compound & symmetry & theory & result \\
\hline
BaMn4O8 & R-3 & ML-r2SCAN+U & magnetisation μ$_{0M}$ 0.390 T \\
triclinic Cs$_{2}$Mg$_{2}$Mo$_{3}$O$_{12}$ & P1, No. 1 & ML-r2SCAN shifted to the HSE06 gap & Abbe number 33.3 \\
trigonal U$_{2}$TiGe$_{6}$Pd$_{6}$ & P3m1, No. 156 & ML-DFT (r2SCAN) & ρλ product along the best axis 20.7 ×10⁻¹⁶ Ω m² \\
FePb2 & I4/mcm & ML-DFT (r2SCAN) & average speed of sound 1.65 km s⁻¹ \\